# Predictions of a model fitted to DFT for materials that may not exist

## LaOF(001)/WS$_2$(0001)
ML-r²SCAN+rVV10 with HSE06 band edges results
ΔE$_v$ (LaOF relative to WS$_2$): -1.32 eV

## ScAlN$_2$(110) [wurtzite (10-10)]/cubic LaAlO$_3$(110)
ML-r²SCAN+rVV10 with HSE06 band edges results
ΔE$_v$ (ScAlN$_2$ relative to LaAlO$_3$): 2.03 eV